Note: every value here is a machine-learned estimate of the named method's result; none was calculated or measured. Some random noise has been added.

The ML-estimated r²SCAN prediction for the segregation energy per atom (most stable interface position minus a position inside the semiconductor) of trimolybdenum phosphide (relaxed from COD 4333614) on silicon(111) with an extra Co atom between lattice sites at the interface (remark: an idealized interface) is -1.82 eV.
System: substitutional Te on the Ge site at the germanium(001) face beneath a layer of Mo8P5 (relaxed from COD 1527600) (remark: an idealized interface); functional: ML-estimated r²SCAN; minimum segregation energy (interface minus semiconductor interior, at the most favourable site): about -2.5 eV.
Q: What is the ML-estimated HSE06 complex binding energy for neutral pair from neutral constituents (positive if bound) for a pair made of a substitutional phosphorus impurity at the sulfur site and chromium at an interstitial site in molybdenite (MoS2) (P6_3/mmc)? A: 2.0 eV.
At the ML-estimated HSE06 level, the E_bind (neutral pair from neutral constituents, positive means attraction) for Ni on Si's site next to interstitial Hf in diamond cubic Si (Fd-3m) is about 2.2 eV.
Checked the ML-estimated r²SCAN interfacial work of separation (both surfaces relaxed, impurity retained by the one that binds it more strongly) for the gold(111)-on-rock salt-structured vanadium carbide (001) interface carrying H at 14.0 atoms per nm² (remark: not checked against measurements) and got 0.2 J m⁻².
With ML-estimated r²SCAN, the relaxed interfacial work of separation for an interface holding a sheet density of 8.9e14 B atoms per cm² between niobium(110) and matlockite-structured lanthanum oxychloride (001) (remark: not checked against measurements) is 0.1 J m⁻².
Applied to Hf on Si's site next to interstitial Pt in zinc-blende SiGe (F-43m, an ordered alloy), ML-estimated HSE06 gives the E_b (positive = bound) for neutral defects as 1.6 eV.
The ML-estimated r²SCAN number for the interfacial segregation energy of an interface between ErAu and silicon(111) containing Sn on a host lattice site (remark: an idealized interface) is about -1.0 eV.
System: the complex formed when an interstitial vanadium atom joins a vacancy with four S on neighbouring lattice sites in diamond-cubic Ge (Fd-3m); functional: ML-estimated HSE06; neutral-interstitial binding energy: about 2.3 eV.
Within ML-estimated HSE06, the pair binding energy (neutral pair from neutral constituents, energy cost of separating the pair) for Al on Ge's site next to Re on Ge's site in zinc-blende SiGe (F-43m, an ordered alloy) comes to 0.3 eV.
For the pair binding energy (neutral defects, > 0 is attractive) for a Na–Mo defect pair (Na_{Si}–Mo_{Si}) in 4H-carborundum (P63mc), the ML-estimated HSE06 value is 1.5 eV.
If you need the binding energy (positive if they attract) (between neutral defects) for the Pd$_\text{i}$-Ga$_\text{N}$ associate in sinoite (Si$_2$N$_2$O), ML-estimated HSE06 gives 5.99 eV.
The predicted interfacial segregation energy (energy at the preferred interface site, taking the semiconductor interior as zero) for Se on the Si sublattice located at the silicon(001)/a-SiO1.22N0.52 boundary (remark: an idealized interface; a learned potential made the glass), using ML-estimated r²SCAN, is -0.39 eV.
We report the ML-estimated r²SCAN+rVV10 relaxed separation energy per unit area for CuAu(101) in contact with Hf-terminated aluminium diboride-structured hafnium diboride (0001) across an interface containing Cr at an areal density of 5.2 nm^-2 (remark: this method has passed no lab check, and failed one on pairs that react) as about 3.5 J m⁻².
Property: interstitial binding energy (relative to the existing neutral cluster and a distant neutral interstitial, positive if bound); system: a complex of one vacancy and one Ga on adjoining lattice sites in diamond-cubic Ge (Fd-3m) with interstitial Pt attached; ML-estimated HSE06 value: 3.75 eV.
For Sn on the Si site adjacent to Se on the C site (SnSi–SeC) in 4H-SiC (P63mc, no. 186), the pair binding energy (energy cost of separating the pair) for neutral defects at the ML-estimated HSE06 level of theory is about 0.7 eV.
Property: relaxed work of separation (impurity left on the energetically preferred surface); system: the gold(111)/MoN-terminated δ-MoN-structured molybdenum mononitride (11-20) junction incorporating 9.9 Zr atoms per square nanometre (remark: this method has passed no lab check, and failed one on pairs that react); ML-estimated r²SCAN+rVV10 value: 4.0 J m⁻².
For titanium(0001) bonded to paratellurite-structured tellurium dioxide (101) with O impurities at 4.6e14 cm⁻² in between (remark: not checked against measurements), the relaxed work of separation (cost per unit area of detaching the film, with the impurity on the more favourable face) expected from ML-estimated r²SCAN is about 5.3 J m⁻².
